These calculated values have been blurred a little, so none is exact.

Result for gallium replacing aluminum next to hafnium replacing aluminum in wurtzite aluminum nitride (P6$_{3}$mc), approximate HSE06 hybrid DFT level, (0/+1) CTL above the VBM: about 4.90 eV.
Estimated (0/+2) CTL above the VBM for aluminum replacing zinc next to chlorine replacing sulfur in zinc blende ZnS (F$\bar{4}$3m) (remark: Al_Zn–Cl_S(+2) is lower with its parts further apart; the host may rearrange around Al_Zn–Cl_S(0)) (approximate r2SCAN meta-GGA): about 2.3 eV.
If approximate PBE0 is used for copper replacing zinc next to a vacant oxygen site in wurtzite zinc oxide (P6$_{3}$mc), the resulting (+1/+2) CTL above the VBM is about 2.25 eV.
We consider calcium replacing aluminum next to a vacant aluminum site in α-aluminum oxide (remark: Ca_Al–v_Al(+1) can rearrange into a lower defect; a lower state of Ca_Al–v_Al(+1) may be missing; Ca_Al–v_Al(0) can rearrange into a lower defect; Ca_Al–v_Al can rearrange into a lower defect), for which the approximate HSE06 hybrid DFT (0/+1) CTL above the VBM is about 1.26 eV.
Question: For P on Si's site next to a vacancy of O in α-quartz SiO2 (P3221), what is the (0/+1) CTL above the VBM in approximate PBE0? Answer: about 6.56 eV.
Evaluating the (+3/+5) CTL above the VBM for carbon replacing oxygen next to nitrogen replacing oxygen in bixbyite indium(III) oxide (remark: C_O–N_O(+5) may not be converged) with approximate HSE06 hybrid DFT gives 0.99 eV.
For indium replacing cadmium next to a vacant tellurium site in zinc blende cadmium telluride, the approximate r2SCAN meta-GGA (+1/+3) CTL above the VBM is about 0.53 eV.
The predicted (−3/−2) CTL above the VBM for zirconium replacing yttrium next to a vacant oxygen site in C-type yttria (remark: at or just beyond a band edge in HSE06), using approximate HSE06 hybrid DFT, is about 5.6 eV.
Approximate PBE0 (+1/+2) CTL above the VBM for strontium replacing hafnium next to zirconium replacing hafnium in monoclinic hafnia (P2$_{1}$/c) (remark: the host may rearrange around Sr_Hf–Zr_Hf(+2); the host may rearrange around Sr_Hf–Zr_Hf(+1)): 1.15 eV.
The approximate r2SCAN meta-GGA (+1/+3) CTL above the VBM for substitutional bismuth next to a native silicon interstitial in c-silicon is 0.22 eV.
